Calculated results with some random noise added

wurtzite gallium mononitride, Ca-Cd pair (Ca_Ga–Cd_Ga) / approximate HSE06 / E_bind (Ca_Ga⁺¹ + Cd_Ga⁰ -> (Ca_Ga–Cd_Ga)⁺¹, isolated defects minus complex): 0.13 eV
4H-SiC [P63mc], Be on Si's site next to Mg on Si's site / approximate HSE06 (remark: Be_Si–Mg_Si(-4) may not be converged) / E_bind (Be_Si⁻² + Mg_Si⁻² -> (Be_Si–Mg_Si)⁻⁴, isolated defects minus complex): -2.14 eV
alpha-quartz SiO2 [P3221], C on Si's site next to interstitial Li / approximate HSE06 (remark: C_Si–Li_i can rearrange into a lower defect) / E_bind (Fermi level in the middle of the gap, isolated defects minus complex): 0.52 eV
corundum (aluminium oxide), C-Si pair (C_O–Si_Al) / approximate HSE06 / E_bind (C_O⁰ + Si_Al⁺¹ -> (C_O–Si_Al)⁺¹, isolated defects minus complex): 0.93 eV
monoclinic hafnium dioxide, Al-Si pair (Al_Hf–Si_Hf) / approximate HSE06 / E_bind (Al_Hf⁰ + Si_Hf⁰ -> (Al_Hf–Si_Hf)⁰, isolated defects minus complex): 0.95 eV
m-zirconium oxide, Sr-F pair (Sr_Zr–F_i) / approximate HSE06 (remark: Sr_Zr–F_i(-1) can rearrange into a lower defect; the host may rearrange around Sr_Zr–F_i(-1); Sr_Zr–F_i can rearrange into a lower defect; the host may rearrange around Sr_Zr(0); F_i can rearrange into a lower defect) / E_bind (Sr_Zr⁰ + F_i⁻¹ -> (Sr_Zr–F_i)⁻¹, isolated defects minus complex): 2.8 eV
diamond cubic elemental silicon [Fd-3m], Pt-Si pair (Pt_Si–Si_i) / approximate HSE06 (remark: Pt_Si–Si_i(+1) has rearranged away from the named sites) / E_bind (Pt_Si⁰ + Si_i⁺¹ -> (Pt_Si–Si_i)⁺¹, isolated defects minus complex): 3.43 eV
bixbyite yttrium(III) oxide, Al-Si pair (Al_Y–Si_Y) / approximate HSE06 (remark: some electrons of Al_Y–Si_Y(-2) may be the host's own; some electrons of Si_Y(-2) may be the host's own) / E_bind (Fermi level at the conduction band minimum, isolated defects minus complex): 0.46 eV
bixbyite In2O3 [Ia-3], Si on In's site next to a vacancy of O / approximate HSE06 / E_bind (Fermi level in the middle of the gap, isolated defects minus complex): 0.63 eV